Estimated by a model fitted to DFT

Compound  Space group  System  Method  Result
zincblende GaP  -  Sc–Sn defect pair (Sc_Ga–Sn_Ga)  surrogate HSE06  association energy (Sc_Ga× + Sn_Ga• ⇌ (Sc_Ga–Sn_Ga)•, positive means attraction) 0.01 eV
wurtzite GaN  #186  Si–Y defect pair (Si_N–Y_Ga)  surrogate HSE06  association energy (Si_N× + Y_Ga× ⇌ (Si_N–Y_Ga)×, positive means attraction) -0.05 eV
diamond (C)  -  substitutional vanadium paired with an interstitial H atom  ML-predicted HSE06  association energy (vanadium_C• + Hᵢ× ⇌ (vanadium_C–Hᵢ)•, positive means attraction) 0.93 eV
zincblende GaAs  #216  vacancy–K defect pair (V_As–Kᵢ)  estimated HSE06  association energy (E_F at the CBM, positive means attraction) 1.07 eV